Surrogate-model predictions (not simulated directly).

According to ML-DFT (r2SCAN), LaZn6Sn6 (Immm) has an imaginary relative permittivity (2nk) at 633 nm of 33.5.
According to ML-DFT (r2SCAN), Ca2B8Al (P4/mmm) has an imaginary relative permittivity (2nk) at 633 nm of 7.1.
According to ML-DFT (r2SCAN), LaCo2Al2Nb (P4/mmm) has an imaginary relative permittivity (2nk) at 633 nm of 20.4.
According to ML-DFT (r2SCAN), CaLa2Au3Ni3 (Amm2) has an imaginary relative permittivity (2nk) at 633 nm of 19.3.
According to ML-DFT (r2SCAN), Mg6Ti20Ag9Sn5 (Cm) has an imaginary relative permittivity (2nk) at 633 nm of 21.5.
At the ML-DFT (r2SCAN) level, AlTiGe4 (Amm2) shows an imaginary relative permittivity (2nk) at 633 nm of 31.3.
At the ML-DFT (r2SCAN) level, Sr2Al3Sn (Pmm2) shows an imaginary relative permittivity (2nk) at 633 nm of 18.9.
According to ML-DFT (r2SCAN), ScMnCoN2 (I-4m2) has an imaginary relative permittivity (2nk) at 633 nm of 15.6.
According to ML-DFT (r2SCAN), YScNi2Al (Cmm2) has an imaginary relative permittivity (2nk) at 633 nm of 17.9.
At the ML-DFT (r2SCAN) level, Ti3Ta5C4 (Pmc2_1) shows an imaginary relative permittivity (2nk) at 633 nm of 20.9.
According to ML-DFT (r2SCAN), ZrPdIrAl (P-6m2) has an imaginary relative permittivity (2nk) at 633 nm of 13.7.
According to ML-DFT (r2SCAN), Al4Cu3Sn2C3 (P2_1/m) has an imaginary relative permittivity (2nk) at 633 nm of 16.9.